Machine-learning estimates, not calculations

ML-estimated r2SCAN+rVV10 run on P21/m MoTe2(001) on Cmcm HfSi2(001) finished: work of separation W_sep = 0.6 J m-2
ML-estimated r2SCAN+rVV10 run on Co₂MnGe(110) on top of Ba₂MgWO₆(111) (remark: this method failed a lab check: work of separation) finished: work of separation W_sep = 1.2 J m-2
ML-estimated r2SCAN+rVV10 run on YCuS₂(100) on top of Ca₄P₂O(110) finished: work of separation W_sep = 0.5 J m-2
ML-estimated r2SCAN+rVV10 run on WC(101̄1) on top of W₂C(111) finished: work of separation W_sep = 5.2 J m-2
ML-estimated r2SCAN+rVV10 run on P4/mmm FePd(001) on Pm-3m Ti3AlC(100) finished: work of separation W_sep = 5 J m-2
ML-estimated r2SCAN+rVV10 run on interface between Ir(111) and fluorite-type NiSi₂(110) (remark: this method has passed no lab check, and failed one on pairs that react) finished: work of separation W_sep = 4.3 J m-2
ML-estimated r2SCAN+rVV10 run on ThRh₃(100) on top of NiAl(110) finished: work of separation W_sep = 4.3 J m-2
ML-estimated r2SCAN+rVV10 run on CoAl(110) on top of wurtzite CuI(112̄0) (remark: this method failed a lab check: work of separation) finished: work of separation W_sep = 1.2 J m-2